## Al$_{2}$Rh$_{3}$Mg (P4/mmm)
ML-DFT-r2SCAN results
visible transmittance T$_{vis}$ at a film thickness of 10 nm: 28.3 %

## Sc4Fe6Co6Pd (R32)
ML-DFT-r2SCAN results
visible transmittance T$_{vis}$ at a film thickness of 10 nm: 20.9 %

## Co$_{45}$Th$_{2}$La$_{3}$Ge$_{10}$ (I4$_{1}$/amd)
ML-DFT-r2SCAN results
visible transmittance T$_{vis}$ at a film thickness of 10 nm: 20.6 %

## Ga$_{8}$AuAg$_{2}$ (C2/m)
ML-DFT-r2SCAN results
visible transmittance T$_{vis}$ at a film thickness of 10 nm: 12.8 %

## Pt$_{7}$Ni$_{2}$Ca$_{2}$Sr (R-3m)
ML-DFT-r2SCAN results
visible transmittance T$_{vis}$ at a film thickness of 10 nm: 23.8 %

## Ga$_{5}$Li$_{6}$B$_{2}$ (P-62m)
ML-DFT-r2SCAN results
visible transmittance T$_{vis}$ at a film thickness of 10 nm: 24.3 %

## Ca2Zr5B4 (Fmmm)
ML-DFT-r2SCAN results
visible transmittance T$_{vis}$ at a film thickness of 10 nm: 35.5 %

## YbLa3Pt8 (R3m)
ML-DFT-r2SCAN results
visible transmittance T$_{vis}$ at a film thickness of 10 nm: 21.2 %